Task: estimate the ML-DFT (r2SCAN) result for the Co₄HgO₅(110) surface [I4/m].
Answer: work function 4.55 eV

Task: estimate the ML-r²SCAN, quasi-harmonic to first order result for Au₁₅Sn₇Th₂Dy₁₄ [P4̄2₁m].
Answer: mean linear thermal expansion at 300 K by r2SCAN 11.2 10⁻⁶/K

Q: What does ML-DFT (r2SCAN) give for a dilute La solute in body-centered tetragonal indium?
A: The heat of solution from its element is -1.88 eV.

Task: estimate the ML-r²SCAN+rVV10 result for Fe(110) in contact with TiSi(110) (FeB structure) (remark: this method failed a lab check).
Answer: work of separation 3.62 J/m²